{"formula": "CaAl4CuTe5", "sg": "P4/mmm", "case": "(112) surface", "xc": "ML-r2SCAN", "E_ads(O) from r2SCAN [eV]": -1.5}
{"formula": "Sc3P", "sg": "R-3c", "case": "(11-26) surface", "xc": "an ML model of the study of adsorption in HSE06+D4 (starting from r2SCAN's structures)", "ΔE_ads of S (HSE06-D4) [eV]": -3.9}
{"formula": "Hf3Nb2Si3", "sg": "P63/mcm", "case": "(0001) face", "xc": "ML-r2SCAN", "CO adsorption energy (r2SCAN) [eV]": -3.1}
{"formula": "Nb2Mg", "sg": "I4/mcm", "case": "(101) face", "xc": "an ML model of the study of adsorption in HSE06 (starting from r2SCAN+rVV10's structures)", "energy of sulfur adsorption with the Heyd–Scuseria–Ernzerhof (HSE06) functional [eV]": -3.3}